Estimated by a model fitted to DFT

Within surrogate HSE, P on Hf's site next to Re on Hf's site in monoclinic HfO2 (P21/c) (remark: shallow levels aren't counted) is found to have a transition level above valence band (0/-1) of 4.1 eV. Cuᵢ migration in 4H-SiC (1- charge state) was studied in surrogate HSE, where its migration barrier equals 1.48 eV. The Mn interstitial next to Zn substituting for Al in corundum (Al₂O₃) was studied in ML-predicted HSE, where its binding energy (positive if they attract) (Zn_Al(-1) + Mn_i(0) → Zn_Al–Mn_i(-1)) equals 0.37 eV. B on Zr's site next to interstitial Zr in monoclinic ZrO2 (P21/c) was studied in ML-estimated HSE, where its binding energy (positive if they attract) (B_Zr(-1) + Zr_i(0) → B_Zr–Zr_i(-1)) equals 2.72 eV. A substitutional Pd atom next to a substitutional Au atom in diamond cubic Si was studied in surrogate HSE, where its binding energy (positive if they attract) (between neutral defects) equals 1.51 eV. As on O's site next to F on O's site in beta-Ga2O3 (C2/m) was studied in ML-estimated HSE, where its binding energy (positive if they attract) (As_O(-1) + F_O(+1) → As_O–F_O(0)) equals 0.72 eV. Within ML-predicted HSE, Nb substituting for Al next to As substituting for Al in rhombohedral LaAlO₃ is found to have a binding energy (positive if they attract) (Fermi level at the valence band's top) of -0.39 eV. The Li interstitial next to Li substituting for Si in quartz (SiO₂) (P3₂21) was studied in ML-HSE (remark: shallow levels aren't counted), where its transition level above valence band (-1/-2) equals 3.83 eV.